Estimated by a model fitted to DFT

Pnnm Pd2B(101) on Fm-3m PbTe(110) | ML-estimated r²SCAN+rVV10 (remark: this method failed a lab check: work of separation) | work of separation: 1.24 J/m²
triclinic HZO(001) [baddeleyite (001)] covered by BaAg5(11-21) | ML-estimated r²SCAN+rVV10 (remark: this method failed a lab check: work of separation) | work of separation: 0.96 J/m²